Estimated by a model fitted to DFT

We ran estimated r2SCAN+rVV10 on the P4/mbm Nb3B2(100)/Fm-3m ytterbium(111) interface and found that its work of separation is 2.33 J/m².
We ran estimated r2SCAN+rVV10 on the P6_3/mmc hafnium(0001)/P6_3/mmc Ta2GaC(0001) interface and found that its work of separation is 5.3 J/m².